Zr6Ru7Al16 (Fm-3m), neutral Ru vacancy, Ru-rich by ML-r²SCAN => formation energy E$_{f}$ 2.27 eV
GaSb/In$_{0.5625}$Al$_{0.3125}$Ga$_{0.125}$P heterostructure (substrate: AlAs(001)) by ML-HSE06 with spin–orbit coupling (remark: this method failed a lab check) => valence band offset (GaSb relative to In$_{0.5625}$Al$_{0.3125}$Ga$_{0.125}$P) 1.70 eV
GaLi$_{4}$O$_{6}$Sb (No. 5) by ML-r²SCAN => ion-clamped dielectric constant 3.34
Hg$_{x}$Zn$_{1-x}$S (x = 0.3125)/In$_{x}$Ga$_{1-x}$P (x = 0.9375) heterostructure (substrate: GaAs(001)) by ML-HSE06 with spin–orbit coupling (remark: this method failed a lab check) => conduction band offset (In$_{0.9375}$Ga$_{0.0625}$P relative to Hg$_{0.3125}$Zn$_{0.6875}$S) 0.20 eV
rhombohedral SrCN$_{2}$ (01$\bar{1}$2) grown on cubic SrTiO$_{3}$ (100) by ML-r2SCAN+rVV10 with HSE06 band edges => valence band offset (SrCN$_{2}$ relative to SrTiO$_{3}$) 0.75 eV
BaRh$_{2}$Si (No. 59) by ML-r²SCAN => bulk elastic modulus 78 GPa
YH2 on 4H-SiC(0001) by ML-r2SCAN with HSE06 band edges (remark: this method failed a lab check) => Schottky barrier Φ$_{n}$ 0.93 eV
CaFe$_{4}$GeRh$_{2}$Si$_{5}$Tb$_{2}$ (No. 63) by ML-r²SCAN => ΔE$_{f}$ -0.68 eV per atom